Estimates, from a fitted model

Columns: ML-estimated formation enthalpy [eV/atom]; ML-estimated total thermal conductivity [W m⁻¹ K⁻¹]; ML-estimated compression modulus [GPa]; ML-estimated volume per atom [Å^3]
PbTl2Cl6: -1.0 0.52 21.6 28.4
P2Te3: 0.04 1.65 27.5 27.5
BaGa2O4: -2.6 3.67 82 15.55
Rb5Te3: -1.1 0.81 16.1 42.9
TiCr: -0.04 33.2 139 14.38
RuPt3: 0.04 58 278 14.66
Pt3Se2S2: -0.35 9.3 77 18.81
As2Se5: -0.08 1.33 13.6 27.0
BiCl4: -0.8 0.68 15.0 29.3
CaTa4S11: -1.2 1.85 60 21.7
LaMnIr4: -0.48 8.1 196 17.16
Tl2O2: -0.78 1.95 59 17.60
Rb3CdCu4F13: -2.3 1.41 46.7 14.59
Li2SiF6: -3.4 3.92 42.0 10.10
W3Pb: 0.42 21.7 232 16.82
Re0.19Rh0.81: -0.07 80 291 13.76
Ni2PtO4: -1.0 8.4 187 10.37
Cs2BeF4: -3.3 1.01 22.4 19.83
HfAl1.35Zn1.65: -0.45 43.9 109 16.56
Cs2RbEuCl6: -2.4 0.92 16.0 36.7
S2Ga: -0.74 4.11 30.2 22.4
LaAl1.01Ni3.99: -0.48 22.1 128 14.89
Sc5C6: -0.61 20.7 147 12.41
Pr5Zr9Sb6: -0.9 9.0 83 25.5